Estimates only: a machine-learned model predicted what each named method would give, and no value below is a calculation or measurement. Some random noise has been added.

According to ML-predicted HSE06, the binding energy (neutral pair relative to its separate neutral parts, positive if bound) for a single Si atom replacing Se in the first coordination shell of S substituting for Se in ZnSe equals 0.0 eV.
Applied to Si (Fd-3m) containing an extra Co atom between lattice sites attached to the dopant-decorated vacancy Al3V, ML-predicted HSE06 gives the capture energy (drop in energy on adding one neutral interstitial to the neutral cluster) as about 2.0 eV.
If you need the pair binding energy (energy of the isolated neutral defects minus that of the neutral pair) for vanadium at a site normally held by Zr paired with a vacancy left by a missing Zr atom at nearest-neighbour distance in ZrSiO4 (I41/amd), ML-predicted HSE06 gives 4.6 eV.
ML-predicted r2SCAN+rVV10 predicts the separation energy per unit area (after relaxation, impurity kept on the side that minimizes the energy) for Pt(111) in contact with fluorite-type PbF2(111) across an interface containing O at an areal density of 3.3 nm^-2 (remark: this method failed a lab check: a work of adhesion's change between two substrates) to be 0.5 J/m².
In the case of a vacancy with one Bi and one Te on neighbouring lattice sites in Si, the cluster binding energy (isolated neutral vacancy and dopants minus the neutral cluster) from ML-predicted HSE06 is 5.04 eV.
